Neural-network predictions for known or invented materials.

With ML-r2SCAN, we obtain for La2Cu3Zn4V (P-4m2, #115) an interband imaginary permittivity ε″ at 1.25 eV of 36.0.
Calculations on Zr4MoRu3 (P4/mmm, #123) with ML-r2SCAN yield an interband imaginary permittivity ε″ at 1.25 eV of 28.2.
With ML-r2SCAN, we obtain for Ti2MnIn (P4/mmm, #123) an interband imaginary permittivity ε″ at 1.25 eV of 26.2.
With ML-r2SCAN, we obtain for LaAgZnMg2 (Imm2, #44) an interband imaginary permittivity ε″ at 1.25 eV of 21.2.
With ML-r2SCAN, we obtain for Mg3Cr3Sn14Pd8Pt6 (P4/mmm, #123) an interband imaginary permittivity ε″ at 1.25 eV of 33.4.
With ML-r2SCAN, we obtain for ZrPd2Au (Pmmn) an interband imaginary permittivity ε″ at 1.25 eV of 17.4.
With ML-r2SCAN, we obtain for Ba4Ca6Sc5Ga12Sb15Pb8 (Cm) an interband imaginary permittivity ε″ at 1.25 eV of 19.1.
Calculations on Pr3Lu3Nb4In3Pt3 (P4/mmm, #123) with ML-r2SCAN yield an interband imaginary permittivity ε″ at 1.25 eV of 32.5.
Calculations on TaGeRu3 (C2/m, #12) with ML-r2SCAN yield an interband imaginary permittivity ε″ at 1.25 eV of 30.9.
With ML-r2SCAN, we obtain for YAu2Al9 (I4_1/amd, #141) an interband imaginary permittivity ε″ at 1.25 eV of 56.9.
With ML-r2SCAN, we obtain for NbCuSc2 (Pm-3n, #223) an interband imaginary permittivity ε″ at 1.25 eV of 33.5.
With ML-r2SCAN, we obtain for Nb3Mn8Ga (R3m) an interband imaginary permittivity ε″ at 1.25 eV of 46.0.
Calculations on Zn3Mo2Ir (P4/mmm, #123) with ML-r2SCAN yield an interband imaginary permittivity ε″ at 1.25 eV of 33.1.
Calculations on Ti2SnAl3 (P63/mmc) with ML-r2SCAN yield an interband imaginary permittivity ε″ at 1.25 eV of 32.3.
Calculations on LaTbBi2 (I4/mmm) with ML-r2SCAN yield an interband imaginary permittivity ε″ at 1.25 eV of 15.0.
With ML-r2SCAN, we obtain for BaPdZnP2 (I-4m2) an interband imaginary permittivity ε″ at 1.25 eV of 9.9.
With ML-r2SCAN, we obtain for RhSrAlCu (P4mm) an interband imaginary permittivity ε″ at 1.25 eV of 21.4.
With ML-r2SCAN, we obtain for RuAgP (F-43m) an interband imaginary permittivity ε″ at 1.25 eV of 20.4.
Calculations on YWZn17 (R3m, #160) with ML-r2SCAN yield an interband imaginary permittivity ε″ at 1.25 eV of 37.1.
With ML-r2SCAN, we obtain for NaAu2Pt4 (Pnma, #62) an interband imaginary permittivity ε″ at 1.25 eV of 38.8.
With ML-r2SCAN, we obtain for Sc6PAs3S2 (C2/m, #12) an interband imaginary permittivity ε″ at 1.25 eV of 3.21.
With ML-r2SCAN, we obtain for Ti2As4Au3S3 (R-3m, #166) an interband imaginary permittivity ε″ at 1.25 eV of 19.6.
Calculations on CaSc5Pd6 (Cmmm) with ML-r2SCAN yield an interband imaginary permittivity ε″ at 1.25 eV of 11.4.
Calculations on NbRhIrGa (I-4m2, #119) with ML-r2SCAN yield an interband imaginary permittivity ε″ at 1.25 eV of 25.8.
Calculations on Zr3ZnIn3Cu3Ni2 (F-43m, #216) with ML-r2SCAN yield an interband imaginary permittivity ε″ at 1.25 eV of 29.1.
Calculations on ScHfPt4 (Pna21) with ML-r2SCAN yield an interband imaginary permittivity ε″ at 1.25 eV of 28.7.
With ML-r2SCAN, we obtain for ZrZnGe (Pnma, #62) an interband imaginary permittivity ε″ at 1.25 eV of 29.8.
With ML-r2SCAN, we obtain for Ca4Ag2Ge (R-3m, #166) an interband imaginary permittivity ε″ at 1.25 eV of 29.0.
With ML-r²SCAN+rVV10, we obtain for Al3AgCl (I4/m) an interband imaginary permittivity ε″ at 1.25 eV of 32.8.
With ML-r²SCAN+rVV10, we obtain for GeTiTe2S (P4/mmm, #123) an interband imaginary permittivity ε″ at 1.25 eV of 22.8.
Calculations on RaPa4O10 (I4/mmm, #139) with ML-r2SCAN yield an interband imaginary permittivity ε″ at 1.25 eV of 2.16.
Calculations on GaFe2Rh2Au6 (P4/mmm, #123) with ML-r2SCAN yield an interband imaginary permittivity ε″ at 1.25 eV of 35.8.